ScIn3Te6 [P-31c, no. 163] by ML-r2SCAN, quasi-harmonic to first order => r2SCAN-calculated average linear thermal expansivity at T = 300 K 13.0 10⁻⁶/K